Estimates, from a fitted model

# ML-estimated band gap [electron-volts]; ML-estimated compression modulus [GPa]; ML-estimated Young's modulus [gigapascals]; ML-estimated formation enthalpy [eV atom⁻¹]; ML-estimated mean atomic volume [Å³]
orthorhombic Na<sub>3</sub>AlP<sub>1.75</sub>As<sub>0.25</sub> (Ibam) is 1.72, 32.1, 43.9, -0.65, 22.6
hexagonal Mo<sub>0.92</sub>W<sub>0.08</sub>S<sub>2</sub> (P6<sub>3</sub>/mmc) is 1.89, 54, 97, -0.99, 17.65
rhombohedral Al<sub>0.85</sub>Ga<sub>0.15</sub>AgS<sub>2</sub> (R-3m) is 2.98, 69, 59, -0.87, 20.5
SrP<sub>3</sub>O<sub>6</sub> is 6.08, 35.6, 50.0, -2.57, 14.69
Al0.41Ga0.59As is 1.95, 76, 108, -0.51, 22.6
Ta<sub>1.9</sub>Nb<sub>0.1</sub>FeO<sub>6</sub> is 2.19, 197, 220, -2.74, 11.56
InHg<sub>4</sub>As<sub>1.42</sub>Br<sub>4.58</sub> is 2.15, 22.3, 24.8, -0.54, 29.9
Sn<sub>0.9</sub>Cu<sub>0.1</sub>O<sub>2</sub> is 3.48, 197, 221, -1.86, 11.72
Sn0.97In0.03S2 is 2.16, 30.0, 51, -0.52, 22.9
AsAgI<sub>2</sub>O<sub>8</sub> is 3.16, 39.2, 49.6, -0.57, 14.73
Sn<sub>0.942</sub>Ga<sub>0.039</sub>Se<sub>0.2</sub>Te<sub>0.8</sub> is 0.30, 38.3, 53, -0.32, 30.8
Tl<sub>0.97</sub>Ag<sub>0.03</sub>GaSe<sub>2</sub> is 1.66, 29.4, 39.7, -0.62, 26.3
Cd<sub>4</sub>Sb<sub>2</sub>Br<sub>3</sub> is 1.87, 29.2, 30.3, -0.56, 30.3
BaCo<sub>2</sub>O<sub>4</sub> is 1.22, 98, 99, -1.87, 13.60
Al<sub>2</sub>Pb<sub>2</sub>O<sub>7</sub> is 2.62, 182, 213, -2.01, 11.27
trigonal TmNa<sub>3</sub>P<sub>2</sub>S<sub>8</sub> (P-3) is 2.99, 26.8, 33.5, -1.16, 23.1
Sn<sub>1.7</sub>Ba<sub>0.3</sub>S<sub>3</sub> is 1.48, 36.1, 49.2, -0.76, 24.0
Nd6NiGe2S0.56Se13.44 is 1.44, 58, 70, -1.54, 24.5
Bi<sub>6</sub>Zn<sub>6</sub>MnTe<sub>16</sub> is 0.55, 33.4, 44.8, -0.35, 30.5
K<sub>0.96</sub>Cs<sub>0.04</sub>Br is 7.16, 15.0, 18.7, -2.04, 36.7
GeSb is 0.63, 40.8, 59, -0.02, 26.3
K<sub>0.3125</sub>Cs<sub>0.9375</sub>Bi<sub>7.25</sub>Pb<sub>3.5</sub>Se<sub>15</sub> is 0.44, 38.0, 46.4, -0.44, 29.5
Ho<sub>0.22</sub>Bi<sub>0.78</sub>SeI is 1.12, 23.4, 31.5, -0.64, 32.9
Cr<sub>2</sub>Ge<sub>4</sub>Sb<sub>2</sub>Te<sub>7</sub>Se<sub>3</sub> is 0.40, 42.5, 54, -0.29, 26.2